Estimated by a model fitted to DFT

When diffusion of the H_C-V_C complex in 3C-carborundum [F-43m, #216] (singly positive) is calculated with ML-predicted r²SCAN, the migration barrier is 3.04 eV.

We ran estimated r²SCAN on Zn migration by the interstitial mechanism in ZrO2 [P21/c] (monoclinic, charge +2) and found that its migration barrier is 2.16 eV.

We ran ML-r²SCAN on W_i migration in polar orthorhombic hafnium(IV) oxide [Pca2_1, #29] (net charge 0) and found that its migration barrier is 2.25 eV.

We ran ML-predicted r²SCAN on N_i migration in zinc monoxide (singly negative) and found that its migration barrier is 1.54 eV.

We ran ML-HSE06 on Nb_i migration in zircon-type hafnium(IV) silicate [I4_1/amd, #141] (net charge +5) and found that its migration barrier is 1.29 eV.

When Mo migration by the interstitial mechanism in GaP [F-43m] (zinc-blende, charge +1) is calculated with ML-r²SCAN, the migration barrier is 1.24 eV.

When Te_i migration in bixbyite scandium sesquioxide [Ia-3, #206] (doubly negative) is calculated with estimated r²SCAN, the migration barrier is 1.74 eV.

When Sn_i migration in θ-aluminum(III) oxide [C2/m, #12] (doubly positive) is calculated with surrogate HSE06, the migration barrier is 1.22 eV.

When Ta migration by the interstitial mechanism in In2O3 [Ia-3] (bixbyite, charge +2) is calculated with ML-r²SCAN, the migration barrier is 1.86 eV.

We ran ML-estimated r²SCAN on Hf migration by the interstitial mechanism in Cu2O [Pn-3m] (cuprite, charge +4) and found that its migration barrier is 1.07 eV.